Estimates for ideal, clean interfaces

* R-3 ZnSnF<sub>6</sub>(01-12)/R-3 ZnPtF<sub>6</sub>(01-12): surrogate r2SCAN+rVV10 work of separation 1 J/m²
* Pm-3n Nb<sub>3</sub>Sn(100)/P4/nmm CaHCl(001): surrogate r2SCAN+rVV10 (remark: this method failed a lab check: work of separation) work of separation 0.5 J/m²
* Fd-3m ScNi2(100) on Fm-3m ZrN(100): surrogate r2SCAN+rVV10 work of separation 2.6 J/m²
* Ibam Ba2ZnSb2(010) on P-3m1 SrMg2N2(10-11): surrogate r2SCAN+rVV10 work of separation 0.5 J/m²